Surrogate-model predictions

ZnO, complex formed by Cu at the Zn position and Si at the O position (Cu_Zn–Si_O) | surrogate HSE06 | E_bind for Cu_Zn× + Si_O•• → (Cu_Zn–Si_O)•• (energy cost of separating the pair) 1.26 eV
alpha-SnO (P4/nmm, tetragonal), complex formed by Zr at the Sn position and Li at an interstitial site (Zr_Sn–Liᵢ) | surrogate HSE06 | E_bind for Zr_Sn× + Liᵢ• → (Zr_Sn–Liᵢ)• (energy cost of separating the pair) 0.05 eV
rutile SnO₂ (P4₂/mnm, tetragonal), complex formed by Ge at the Sn position and Na at an interstitial site (Ge_Sn–Naᵢ) | surrogate HSE06 | E_bind for Ge_Sn• + Naᵢ• → (Ge_Sn–Naᵢ)•• (energy cost of separating the pair) -0.13 eV
ferroelectric orthorhombic HfO₂, complex formed by Te at the O position and C at an interstitial site (Te_O–Cᵢ) | ML-HSE06 | E_bind for Te_O′′ + Cᵢ′′ → (Te_O–Cᵢ)′′′′ (energy cost of separating the pair) 0.44 eV
4H-SiC (P6₃mc, hexagonal), complex formed by Cl at the C position and Ti at the Si position (Cl_C–Ti_Si) | ML-predicted HSE06 | E_bind for Cl_C× + Ti_Si× → (Cl_C–Ti_Si)× (energy cost of separating the pair) 1.44 eV
GaN, complex formed by H at an interstitial site and Ni at an interstitial site (Hᵢ–Niᵢ) | surrogate HSE06 | E_bind for EF = Ev + Eg/2 (energy cost of separating the pair) 0.25 eV
InP, complex formed by Hf at the In position and Zr at the In position (Hf_In–Zr_In) | ML-HSE06 | E_bind for Hf_In• + Zr_In• → (Hf_In–Zr_In)•• (energy cost of separating the pair) -0.29 eV
HfZrO4 (Pc), Sb on Zr's site next to Ti on Hf's site, an ordered alloy | ML-HSE06 | E_bind for Sb_Zr′ + Ti_Hf′ → (Sb_Zr–Ti_Hf)′′ (energy cost of separating the pair) 0.08 eV
beta-Si₃N₄, complex formed by Al at the Si position and Li at the Si position (Al_Si–Li_Si) | ML-HSE06 | E_bind for p-type limit, EF = Ev (energy cost of separating the pair) 0.68 eV
AlN, complex formed by Ga at the Al position and P at the Al position (Ga_Al–P_Al) | ML-estimated HSE06 | E_bind for n-type limit, EF = Ec (energy cost of separating the pair) 0.17 eV
2H-MoS₂, complex formed by C at the Mo position and Cu at the Mo position (C_Mo–Cu_Mo) | ML-HSE06 | E_bind for C_Mo′ + Cu_Mo′ → (C_Mo–Cu_Mo)′′ (energy cost of separating the pair) 0.63 eV
CdTe, complex formed by Cl at the Te position and Cu at an interstitial site (Cl_Te–Cuᵢ) | ML-estimated HSE06 | E_bind for neutral defects (energy cost of separating the pair) 0.14 eV